tetragonal lead sulfide (PbS) (#109), (110) slab, from the bulk band edges by ML-DFT-HSE06 -> ionization potential 4.77 eV
(211) tetragonal CsBaNpO4 surface (#107), from the bulk band edges by ML-DFT-HSE06 -> ionization potential 3.85 eV
(100) orthorhombic TiNb2SbTe6 surface (#42), from the bulk band edges by ML-DFT-HSE06 -> ionization potential 4.96 eV
(001) tetragonal Cs2(MoO2)2(SO4)3 surface (#113), from the bulk band edges by ML-DFT-HSE06 -> ionization potential 7.51 eV
triclinic CaBiO(VO4) (#2), (010) slab, from the bulk band edges by ML-DFT-HSE06 -> ionization potential 7.82 eV
Cs2BO2(OH) (Pnma), (210) surface, from the bulk band edges by ML-r2SCAN+U -> ionization potential 4.10 eV
(110) tetragonal CaSnO2S surface (#99), from the bulk band edges by ML-DFT-r2SCAN -> ionization potential 7.05 eV
(01-12) rhombohedral Li16Nb2ON8 surface (#148), from the bulk band edges by ML-DFT-r2SCAN -> ionization potential 3.88 eV
monoclinic bismuth diselenide (BiSe2) (#12), (20-1) slab, from the bulk band edges by ML-DFT-HSE06 -> ionization potential 5.35 eV
(241) monoclinic CaMn(C3H2O4)2·4H2O surface (#15), from the bulk band edges by ML-r2SCAN+U -> ionization potential 5.68 eV
(201) monoclinic CuNiO2 surface (#12), from the bulk band edges by ML-DFT-HSE06 -> ionization potential 5.76 eV
HfO3 (P21/m), (100) surface, from the bulk band edges by ML-DFT-HSE06 -> ionization potential 7.90 eV